Estimated by a model fitted to DFT

Formula, Functional, Remark, Work of separation [J m⁻²]
CaTe(100) [Fm-3m] grown on NbRuSb(100) [F-43m], estimated r2SCAN+rVV10, -, 1.39
Ti(10-10) [P63/mmc] grown on YCu5(11-21) [P6/mmm], estimated r2SCAN+rVV10, -, 3.68
NiSb2(101) [Pnnm] grown on PbSe(110) [Fm-3m], estimated r2SCAN+rVV10, this method failed a lab check: work of separation, 0.66
Pnma Ni2Si(100) on P42/mnm MgF2(100), estimated r2SCAN+rVV10, this method failed a lab check: work of separation, 0.46
P63/mmc TiSe(10-10) on Fd-3m YRh2(100), estimated r2SCAN+rVV10, -, 2.2
Nb5Se4(100) [I4/m] grown on Zr5Ge3(10-10) [P63/mcm], estimated r2SCAN+rVV10, -, 1.59
Mo3B2(100) [P4/mbm] grown on TiC(100) [Fm-3m], estimated r2SCAN+rVV10, -, 4.33
NiAl(111) [Pm-3m] grown on CaO(100) [Fm-3m], estimated r2SCAN+rVV10, this method failed a lab check: work of separation, 1.42
Pt2Ge(10-10) [P-62m] grown on Ir3Si(110) [I4/mcm], estimated r2SCAN+rVV10, -, 4.09
Zr(10-10) [P63/mmc] grown on Mo2GaC(10-12) [P63/mmc], estimated r2SCAN+rVV10, -, 4.56
film of La(111) on Li2O(111), estimated r2SCAN+rVV10, this method failed a lab check: a work of adhesion's change between two substrates, 0.57
Nb3Au(100) [Pm-3n] grown on LiZn(110) [Fd-3m], estimated r2SCAN+rVV10, -, 2.9
LiCoO2(10-14) [R-3m] grown on PrScO3(100) [Pnma], estimated r2SCAN+rVV10, -, 1.63
MgAu(110) [Pm-3m] grown on GdScO3(100) [Pnma], estimated r2SCAN+rVV10, this method failed a lab check: work of separation, 1.31
Au(100) [Fm-3m] grown on TaSi2(10-10) [P6422], estimated r2SCAN+rVV10, -, 2.9
film of Rh(111) on VC(001), estimated r2SCAN+rVV10, "this method has passed no lab check, and failed one on pairs that react", 3.5
film of TiN(001) on PbO(001), estimated r2SCAN+rVV10, this method failed a lab check: a work of adhesion's change between two substrates, 0.53
Pm-3m Ti3AlN(110) on Pn-3m Ag2O(110), estimated r2SCAN+rVV10, this method failed a lab check: work of separation, 6.13
Co2FeSi(100) [Fm-3m] grown on ScGe2(010) [Cmcm], estimated r2SCAN+rVV10, -, 3.73
Fd-3m YIr2(110) on P2/c InTaO4(010), estimated r2SCAN+rVV10, this method failed a lab check: work of separation, 2.06
NbP(101) [I41md] grown on CeO2(111) [Fm-3m], estimated r2SCAN+rVV10, this method failed a lab check: work of separation, 1.88
Mo2B(211) [I4/mcm] grown on TaN(10-11) [P-6m2], estimated r2SCAN+rVV10, -, 4.93
P42/mnm GeO2(101) on P21/c La2Si2O7(001), estimated r2SCAN+rVV10, -, 1.66
NbSi2(0001) [P6222] grown on MnTe(0001) [P63/mmc], estimated r2SCAN+rVV10, this method failed a lab check: work of separation, 1.17